Output of a DFT surrogate for materials that may not exist (not first-principles results)

Compound	Functional	Remark	E [GPa]
amorphous Al0.98Te0.02O1.51	ML-r2SCAN+rVV10	a learned potential made the glass	162
amorphous Si42Mg24Y18Al16 oxynitride with 20% N	ML-r2SCAN+rVV10	a learned potential made the glass	121
amorphous Mg0.43Al0.27Hf0.17Ti0.13O1.435	ML-r2SCAN+rVV10	a learned potential made the glass	136
amorphous Sn0.6Te0.32Zn0.08O1.92	ML-r2SCAN+rVV10	a learned potential made the glass	89
amorphous Al54Si46 oxynitride with 27% N	ML-r2SCAN+rVV10	a learned potential made the glass	150
amorphous B26Mo60Y14	ML-r²SCAN	a learned potential made the glass; the modulus is about 15% above a fully relaxed glass's	150
amorphous Ge0.6B0.17Al0.13Y0.1OxNy (N/(N+O) = 0.47)	ML-r2SCAN+rVV10	a learned potential made the glass	109
amorphous La70Fe18Na12 oxide	ML-r2SCAN+rVV10	a learned potential made the glass	74